Rough figures, taken from calculations and perturbed at random

Within approximate HSE06, a nearest-neighbor pair of a Cu_i interstitial and an Y_Hf substitution in monoclinic HfO2 (P21/c) is found to have a charge-neutral pair binding energy of 5.1 eV.